ML-HSE06 hybrid DFT predicts that Zn<sub>3</sub>WO<sub>6</sub> (Pbca) has an estimated electronic band gap of 3.9 eV.

ML-r2SCAN meta-GGA gives KVO2(OH)2 (P21) an estimated electronic band gap of 3.9 eV.

ML-r2SCAN+rVV10 with HSE06 band edges predicts that orthorhombic vanadium monoboride (010)/Y<sub>6</sub>MoO<sub>12</sub> (11-20) (R-3) (remark: this method failed a lab check) has an n-SBH of 0.2 eV.

ML-HSE06 hybrid DFT predicts that BaNa<sub>2</sub>SrY<sub>2</sub>B<sub>4</sub>O<sub>12</sub> (R-3) has an estimated electronic band gap of 6.1 eV.

ML-r2SCAN+rVV10 with HSE06 band edges gives Nb on Si's site in SiS2 (Fdd2) (remark: further charges may be stable) a (0/+1) defect level above the top of the valence band of 1.6 eV.

ML-HSE06 hybrid DFT predicts that ZnCu3Ni3O8 (Cm) has an estimated electronic band gap of 0.3 eV.

ML-r2SCAN meta-GGA predicts that dirhodium phosphide/AlGaN<sub>2</sub> (000-1) has an interface energy E<sub>int</sub> of 2.4 J/m².

ML-r2SCAN meta-GGA predicts that ZrScAl<sub>5</sub>Zn (Amm2) has an enthalpy of formation of -0.4 eV per atom.

ML-r2SCAN meta-GGA gives CaNi<sub>4</sub>O<sub>5</sub> (P3m1) a total (electronic + ionic) dielectric constant of 13.

ML-r2SCAN+rVV10 predicts that the (0001) surface of BiSiTe3 (R-3) (from the bulk band edges) has an E<sub>vac</sub> − E<sub>VBM</sub> of 5.0 eV.

ML-r2SCAN meta-GGA gives Li4RhS8 (C2/m) an intraband plasma frequency of 1.8 eV.

ML-r2SCAN meta-GGA gives Na<sub>3</sub>Al<sub>2</sub>(SbO<sub>4</sub>)<sub>3</sub> (P2<sub>1</sub>) an effective mass of electrons of 0.4 mₑ.